* melt-quenched amorphous Si–Ba–Al–O–N (29.4 at.% Si, 5.7 at.% Ba, 3 at.% Al, 47.6 at.% O and 14.2 at.% N): ML-r2SCAN+rVV10 (remark: a learned potential made the glass) mass density 3.11 g cm⁻³